| Crystal | Symmetry | Theory | Largest thickness coupling k2 [%] |
|---|---|---|---|
| Sr3ZrMoO7 | I4mm | ML-r²SCAN+U and PBEsol+U | 1.22 |
| MnMg4S4Se | I-4 | ML-r²SCAN+rVV10 and HSE06 | 1.67 |
| Cs3LaS3 (cesium lanthanum sulfide) | P213 | ML-r²SCAN+rVV10 and r²SCAN | 0.39 |
| Sn2Mn3Ca13Te12Se6 | I-4 | ML-r²SCAN+rVV10 and HSE06 | 0.66 |
| Si2H2CaO4 | P43212 | ML-r²SCAN+rVV10 and r²SCAN | 0.00 |
| IrAlCr4S8 (iridium aluminum chromium sulfide) | F-43m | ML-r²SCAN and HSE06 | 0.09 |
| CdZnS2 | Pmn21 | ML-r2SCAN | 1.11 |
| Ba4DyO10Fe3 | Cm | ML-r2SCAN | 1.03 |
| AsO2C | P212121 | ML-r2SCAN | 0.51 |
| Zn2GeO3 | Cc | ML-r2SCAN | 9.93 |
| ZnBeGe2As4 | I-4 | ML-r2SCAN | 0.12 |
| SnCdAsP | Cc | ML-r2SCAN | 0.06 |
| sodium yttrium pyrophosphate (NaYP2O7) | P21 | ML-r2SCAN | 2.89 |
| NiZn3C4O12 | C2 | ML-r²SCAN and HSE06 | 0.16 |
| AgCu3GaIn3P4S16 | I-4 | ML-r2SCAN | 0.59 |
| Rb2CaP4O12 | I-4 | ML-r2SCAN | 0.89 |